Estimated by a model fitted to DFT

monoclinic HfO2, Sc_Hf-N_i complex by ML-predicted HSE06 → binding energy with pair and constituents neutral 2.57 eV
4H-SiC in P63mc, Be on Si's site next to Cu on Si's site by ML-HSE06 → pair binding energy (Be_Si(-2) + Cu_Si(-2) → Be_Si–Cu_Si(-4)) -1.45 eV
β-Ga2O3, 1NN complex of P substituting for O with one Fe atom in place of a host Ga atom by surrogate HSE06 → fixed-charge binding energy (q = +6) 0.23 eV
rutile TiO2, La on Ti's site next to interstitial Co by ML-predicted HSE06 → binding energy of the -1 complex 0.21 eV